Estimates, from a fitted model

Columns: ML-estimated highest optical phonon frequency [cm⁻¹]; ML-estimated thermal conductivity [W/m·K]
KInCr2O8 | 953, 2.87
GdFe12 | 343, 16.5
K<sub>3</sub>Ca<sub>2</sub>Bi<sub>3</sub>IrO<sub>10</sub> | 671, 1.29
Zn0.982Mo0.2006Cr1.8054Al0.004O4 (Fd-3m) | 689, 7.2
Ba<sub>6</sub>SrCa<sub>6</sub>Te<sub>7</sub>Se<sub>18</sub> | 240, 0.78
Cs<sub>2</sub>H<sub>9</sub>Re | 1973, 1.44
PdC<sub>2</sub>Cl<sub>2</sub> | 1742, 2.69
PBi<sub>0.92</sub>Y<sub>0.08</sub>O<sub>4</sub> | 1093, 1.85